Surrogate-model predictions for materials that may not exist (not simulated directly)

When the (01-12) CrZr2Co9 surface (R-3m) is calculated with ML-r2SCAN, the workfunction is 4.22 eV.
When a ZrSiO4(110) (I4_1/amd)/Al2O3(0001) (R-3c) junction is calculated with ML-r2SCAN+rVV10 (remark: this method failed a lab check), the work of separation is 0.90 J m-2.
We ran ML-r2SCAN on SrAs2O6 (P6_3/mcm) and found that its ε∞ (r2SCAN) is 3.25.
We ran ML-HSE06 + SOC on the InAsP (P fraction 0.5625)/InGaAs (In fraction 0.125) heterojunction, coherently strained to (001)-oriented InP (remark: this method failed a lab check) and found that its Ev(first layer) - Ev(second layer) is -0.29 eV.
We ran ML-r2SCAN+rVV10 on a-Sn0.45Ge0.33Mg0.22O1.78 (remark: a learned potential made the glass) and found that its E_form is -1.94 eV/atom.
When Cd(0001) on SiO2(111) (α-cristobalite structure) is calculated with ML-r2SCAN+rVV10 with HSE06 band edges, the φBn is 4.55 eV.
When Cl on the S site in AgCrS2 (P-4m2) (growth conditions most conducive to defect formation) is calculated with ML-r2SCAN with HSE06 band edges (remark: further charges may be stable), the formation energy (EF = Eg/2) is 0.95 eV.
When Li2MgSnSe4 (I-42m) is calculated with ML-GW (G0W0@HSE06), the predicted energy gap is 3.53 eV.
We ran ML-r2SCAN on BaSr2F8 (C2/m) and found that its electron effective mass is 13.1 m_0.
We ran ML-r2SCAN+U+rVV10 on CuV2O6 (C2/c) and found that its G-modulus is 24.4 GPa.
We ran ML-r2SCAN on Y5PtZn4 (P4/mmm) and found that its E_form is -0.56 eV/atom.
When BaNiMnAl5 (Imm2) is calculated with ML-r2SCAN, the G-modulus is 49 GPa.
We ran ML-r2SCAN on the (101) surface of Sr4Ca4SiSn3 (Pnma) (from the bulk band edges) and found that its E_vac − E_VBM is 3.01 eV.
When Lu2Si2O7 (P4_12_12) is calculated with ML-r2SCAN, the mh* is 9.1 m_0.
We ran ML-r2SCAN on LiAgSc2O2S2 (P-4m2) and found that its predicted energy gap is 2.22 eV.
We ran ML-r2SCAN on the (101) Mn3Al2Si4 surface (I4/mmm) and found that its surface energy per unit area is 2.04 J m-2.
When amorphous La50Si44Ti6 oxynitride with 23% N is calculated with ML-HSE06 (remark: a learned potential made the glass), the predicted energy gap including band tails is 4.03 eV.
When amorphous Y oxynitride with 46% N is calculated with ML-r2SCAN (remark: a learned potential made the glass), the static relative permittivity is 20.7.
When a RhSi contact on N-terminated diamond(110) is calculated with ML-r2SCAN, the interfacial energy σ is 5.07 J m-2.
When Ba2GaO3 (Pc) is calculated with ML-r2SCAN (remark: without LO-TO splitting), the highest-frequency Γ mode without LO–TO splitting is 650 1/cm.
When Na5CrCl8 (Cmmm) is calculated with ML-r2SCAN+U+rVV10, the electron effective mass is 14.0 m_0.
When Li2AgSb(100) (F-43m) covered by Cu3VSe4(100) (P-43m) is calculated with ML-r2SCAN+rVV10 with HSE06 band edges, the Ev(film) - Ev(substrate) is -1.94 eV.
When the (001) SrMo2TeO9 surface (P2_1) (from the bulk band edges) is calculated with ML-HSE06, the E_vac − E_VBM is 8.69 eV.
We ran ML-r2SCAN on a Be5Au contact on O-terminated diamond(110) and found that its interfacial energy σ is -4.70 J m-2.
When C on the O site in MgCd3O4 (P-43m) (growth conditions most conducive to defect formation) is calculated with ML-r2SCAN with HSE06 band edges (remark: further charges may be stable), the formation energy (EF = Eg/2) is 3.91 eV.
When amorphous Si41As3S33Ga23 is calculated with ML-HSE06 (remark: a learned potential made the glass), the predicted electronic band gap ignoring tail states is 2.19 eV.
When Au8GeAs15 (P1) is calculated with ML-r2SCAN, the bulk modulus K is 54 GPa.
We ran ML-r2SCAN+rVV10 with HSE06 band edges on the AgMg(110)–rhombohedral perovskite-type LaAlO3(10−14) interface and found that its φBn is 1.06 eV.
We ran ML-r2SCAN+rVV10 with HSE06 band edges on a Zn-site vacancy in HgZnTe2 (Pna2_1) (remark: further charges may be stable) and found that its (0/1-) defect level above the top of the valence band is 0.14 eV.
When CCoOF5 (P1) is calculated with ML-HSE06, the predicted energy gap is 3.38 eV.
We ran ML-r2SCAN+rVV10 with HSE06 band edges on 1L-MoS2 supported on graphite (remark: this method failed a lab check) and found that its φBn is 0.37 eV.
We ran ML-HSE06 on AlMoTeO6 (P-31c) and found that its predicted energy gap is 1.67 eV.